{"compound": "Pd2P2O7", "space_group": "C2/c", "method": "ML-r2SCAN", "direction-averaged coefficient of linear thermal expansion (CLTE) at 300 K [10⁻⁶/K]": 5}
{"compound": "monoclinic Ho2CoMnO6 (holmium cobalt manganese oxide)", "space_group": "P21/c, no. 14", "method": "ML-r2SCAN+U", "direction-averaged coefficient of linear thermal expansion (CLTE) at 300 K [10⁻⁶/K]": 8}
{"compound": "InW3", "space_group": "Immm", "method": "ML-r2SCAN", "direction-averaged coefficient of linear thermal expansion (CLTE) at 300 K [10⁻⁶/K]": 7}
{"compound": "monoclinic Mg3SnO5 (magnesium tin oxide)", "space_group": "C2/m, no. 12", "method": "ML-r2SCAN, quasi-harmonic to first order", "r²SCAN orientation-averaged coefficient of linear thermal expansion at 300 K [10⁻⁶/K]": 9}
{"compound": "orthorhombic magnesium tetraphosphide", "space_group": "Ccce, no. 68", "method": "ML-r2SCAN", "direction-averaged coefficient of linear thermal expansion (CLTE) at 300 K [10⁻⁶/K]": 10}
{"compound": "monoclinic intermetallic BaMg3Au", "space_group": "P21/m, no. 11", "method": "ML-r2SCAN", "direction-averaged coefficient of linear thermal expansion (CLTE) at 300 K [10⁻⁶/K]": 19}
{"compound": "tetragonal ordered MgS0.5Se0.5", "space_group": "I-42d, no. 122", "method": "ML-r2SCAN+rVV10", "direction-averaged coefficient of linear thermal expansion (CLTE) at 300 K [10⁻⁶/K]": 5}
{"compound": "CaO2", "space_group": "I4/mmm", "method": "ML-r2SCAN", "direction-averaged coefficient of linear thermal expansion (CLTE) at 300 K [10⁻⁶/K]": 19}